Predictions of a model fitted to DFT for materials that may not exist:

[ML-r²SCAN] PdIn8Co2 (C2/m): smallest principal Drude plasma energy ħω_p = 3.4 eV
[ML-r²SCAN] Rh3InGe2 (P63/mmc): ε2 at 1 eV excluding the intraband (Drude) term = 21
[ML-r²SCAN] MoBi7Si8O28 (P1), temperature: 300 K: lattice thermal diffusivity = 0.7 mm²/s
[ML-r²SCAN] SnPt2Sb (P-6m2): average volume per atom = 21 Å3/atom
[ML-r2SCAN+rVV10 shifted to the HSE06 gap] Al2TlCrO4F5 (Cmc21): refractive index at 589 nm = 1.8
[ML-r²SCAN] FeNi3Ta4 (Pmmm) (remark: probably metallic, and in good metals electrons carry most of the heat): κL,min = 0.8 W/(m·K)
[ML-r²SCAN] Sb2Pd4Pt4S (Immm): cohesive energy with SOC = 4.3 eV atom⁻¹
[ML-r²SCAN] ZnAl5 (P4/mmm): ε2 at 0.5 eV excluding the intraband (Drude) term = 126